These notes report only estimates from a machine-learned model of what the named methods would give, not calculations or measurements. Some random noise has been added.

When Li on Si's site next to Zr on Si's site in diamond cubic Si (Fd-3m) is treated with ML-estimated HSE06, the pairing energy for neutral defects (energy cost of separating the pair) is 3.4 eV.
The ML-estimated HSE06 number for the binding energy of the complex (neutral pair from neutral constituents, > 0 is attractive) of Ge on Ga's site next to Pt on Ga's site in zinc-blende GaP (F-43m) is 0.4 eV.
Estimated relaxed separation work for the Ba(110)-on-Ni<sub>2</sub>Si(100) (Co2Si structure) interface carrying a sheet density of 5.8e14 C atoms per cm² (remark: not checked against measurements) (ML-estimated r²SCAN): 1.40 J/m^2.
ML-estimated r²SCAN | a single W interstitial at the interface of Gd<sub>3</sub>Si<sub>5</sub> on Ge(111) (remark: an idealized interface) | segregation energy (minimum dopant energy over interface sites minus its energy within the semiconductor) | -3.77 eV
What does ML-estimated r²SCAN give for the relaxed film-substrate work of separation of an interface holding B at 1.78 monolayer coverage between Na(110) and TaN(001) (rock salt structure) (remark: not checked against measurements)? 1.47 J/m^2.
